Surrogate-model predictions

Within ML-estimated r²SCAN+rVV10, HfN(100) deposited on SmSF(001) (remark: this method failed a lab check: work of separation) is found to have an interface separation energy of 1.77 J/m^2.
ZrAl3(101) deposited on Ni2In3(0001) was studied in ML-estimated r²SCAN+rVV10, where its interface separation energy equals 2.28 J/m^2.
Within ML-estimated r²SCAN+rVV10, P-3m1 Ti2O(0001) on P63/m Si3N4(0001) (remark: this method failed a lab check: work of separation) is found to have an interface separation energy of 4.76 J/m^2.
Nb4O5(201) deposited on Er2O2Se(0001) was studied in ML-estimated r²SCAN+rVV10 (remark: this method failed a lab check: work of separation), where its interface separation energy equals 2.02 J/m^2.
CrB4(100) deposited on CuAl(001) was studied in ML-estimated r²SCAN+rVV10, where its interface separation energy equals 3.94 J/m^2.
Within ML-estimated r²SCAN+rVV10, Al(100) deposited on BaNb7O9(001) is found to have an interface separation energy of 1.12 J/m^2.
Within ML-estimated r²SCAN+rVV10, Ni5Ge3(110) deposited on Tl(10-10) is found to have an interface separation energy of 1.74 J/m^2.
Nb5N6(0001) deposited on AuZn(100) was studied in ML-estimated r²SCAN+rVV10, where its interface separation energy equals 2.2 J/m^2.
monoclinic MoO2(10-1) deposited on Ti3Ge(101) was studied in ML-estimated r²SCAN+rVV10, where its interface separation energy equals 3.52 J/m^2.
Within ML-estimated r²SCAN+rVV10, Er2O2Se(0001) deposited on Si2N2O(010) is found to have an interface separation energy of 2.26 J/m^2.
Within ML-estimated r²SCAN+rVV10, Nb(110)/antifluorite-structured Na2O(111) (remark: this method failed a lab check: a work of adhesion's change between two substrates) is found to have a work of interfacial separation per unit area of 0.41 J/m^2.
I-4 ZnAl2Se4(100) on Cmc21 Bi2GeO5(100) was studied in ML-estimated r²SCAN+rVV10, where its interface separation energy equals 1 J/m^2.